Machine-learning estimates, not calculations

surrogate DFT-HSE06 gives the (Fe_Al + Zr_Al) complex in α-Al₂O₃ (R3̄c, rhombohedral) a pair binding energy (p-type limit, EF = Ev, > 0 is attractive) of -0.75 eV.

ML-estimated DFT-HSE06 predicts that As on N's site next to interstitial Li in wurtzite AlN (P63mc) has a pair binding energy (n-type limit, EF = Ec, > 0 is attractive) of 0.84 eV.

estimated DFT-r2SCAN gives C migration by the vacancy mechanism in Si2N2O (Cmc21) (orthorhombic, on N's site, paired with a vacancy of N, charge 0) a migration barrier of 4.46 eV.

ML-estimated DFT-HSE06 gives the Y–vacancy pair moving on the B sublattice in zinc-blende BAs (triply positive) a migration barrier of 3.91 eV.

surrogate DFT-r2SCAN predicts that diffusion of interstitial Sc in diamond-cubic Si (triply positive) has a migration barrier of 1.44 eV.

ML-predicted DFT-r2SCAN gives the Ba–vacancy pair moving on the Zr sublattice in tetragonal ZrO₂ (net charge -6) a migration barrier of 3.1 eV.

ML-estimated DFT-HSE06 gives Al on Si's site next to Zn on Si's site in 4H-SiC (P63mc) (remark: shallow levels aren't counted) a (0/−) CTL above the VBM of 0.36 eV.

ML-DFT-HSE06 gives the (Ga_W + Sb_W) complex in 2H-WSe₂ a pair binding energy (EF = Ev + Eg/2, > 0 is attractive) of -0.49 eV.

surrogate DFT-HSE06 gives the (Te_O + V_O) complex in cuprite (Cu₂O) (remark: shallow levels aren't counted) a (2+/+) CTL below the CBM of 1.74 eV.

ML-DFT-HSE06 gives the (As_Zr + La_Zr) complex in HfZrO₄ (Pc, monoclinic) (an ordered alloy) a pair binding energy ((As_Zr–La_Zr)⁴⁻ from As_Zr³⁻ + La_Zr⁻, > 0 is attractive) of -0.02 eV.

surrogate DFT-HSE06 predicts that the (La_Ga + Fᵢ) complex in InGaZnO₄ (P2/m, monoclinic) (an ordered alloy) has a pair binding energy (neutral defects, > 0 is attractive) of 0.76 eV.

ML-DFT-r2SCAN predicts that the Be–vacancy pair moving on the Y sublattice in rhombohedral YOF (net charge -4) has a migration barrier of 2.37 eV.